Learned estimates of DFT results for materials that may not exist (not first-principles results):

the AlAsP (81.25% P)/AlGaP (18.75% Al) heterojunction grown on AlAs0.1875P0.8125(001) was studied in ML-HSE06 + SOC (remark: this method failed a lab check), where its conduction band discontinuity ΔEc (positive if higher in the second layer) equals 0.36 eV.
Within ML-HSE06 + SOC, the AlGaAs (18.75% Al)/In0.3125Ga0.6875As0.125P0.875 heterojunction grown on InP(001) (remark: this method failed a lab check) is found to have a conduction band discontinuity ΔEc (positive if higher in the second layer) of 0.12 eV.